Ba₃Pt₂Sn₇ (space group Cmmm) was studied in ML-DFT-r2SCAN, where its Young's modulus equals 66 GPa.
Within ML-DFT-r2SCAN, Mg₂Pd₅Si (space group Pbam) is found to have an ε″ (interband, 0.5 eV) of 53.
Cu on In's site in AgZn2InTe4 (space group I-42m) (in the growth that favours it most) was studied in ML-r2SCAN+rVV10 with HSE06 band edges (remark: further charges may be stable), where its E_f(q = -1, E_F = E_VBM) equals 1.28 eV.
Ba3Pd2Cu (space group Pnma) was studied in ML-DFT-r2SCAN, where its elastic stiffness constant C11 equals 42 GPa.
Within ML-DFT-r2SCAN, Sc₅Pd₂Ge₄ (space group Pbam) is found to have a volume of 18.4 Å3/atom.
Within ML-DFT-r2SCAN, Ba2VO4 (space group I4/mmm) is found to have a ferromagnetic stabilization energy relative to the lowest competing magnetic order of -16 meV per magnetic atom.
C₁₇Na₁₆O₄S₂ (space group C2/c) was studied in ML-r2SCAN+rVV10, where its calculated density equals 2.10 g cm⁻³.
Cu₂CdGeO₂S₂ (space group P1̄) (calculated at 300 K) was studied in ML-DFT-r2SCAN, where its κ-weighted median phonon relaxation time equals 13.0 ps.
BaMgAsF (space group R3̄c) was studied in ML-r2SCAN+rVV10, where its highest zone-center longitudinal optical phonon frequency equals 380 cm⁻¹.
Y₂Ru₃Si (space group P6₃/mmc) was studied in ML-DFT-r2SCAN, where its visible transmittance T_vis at a film thickness of 10 nm equals 19.6 %.
Zr₄Pt₂C₃ (space group P3̄m1) was studied in ML-DFT-r2SCAN, where its energy width ΔE of the hyperbolic window equals 0.000 eV.
Y3Pt3Ge4 (space group I-43d) was studied in ML-DFT-r2SCAN, where its B/G ratio equals 2.88.